# Properties predicted by machine learning for possibly hypothetical materials

[ML-r²SCAN+rVV10] PtS(101) [P4_2/mmc]/GaP(100) [F-43m] interface (remark: this method failed a lab check): interface separation energy = 1.56 J m⁻²
[ML-GGA-PBEsol] Be4SiC2 (#63): modulus of rigidity = 143 GPa
[ML-r²SCAN+rVV10] CuMg2GaSe4 (#121): modulus of rigidity = 21.4 GPa
[ML-r²SCAN+rVV10] amorphous Sr73Sn22In5 oxide (remark: a learned potential made the glass): E_form = -2.65 eV atom⁻¹